Estimated by a model fitted to DFT

{"compound": "polar orthorhombic HfO2", "space_group": "No. 29", "system": "zirconium substituting for hafnium complexed with sulfur substituting for oxygen", "method": "ML-estimated HSE", "remark": "shallow levels aren't counted", "(4+/2+) thermodynamic transition level above the valence band edge [eV]": 1.42}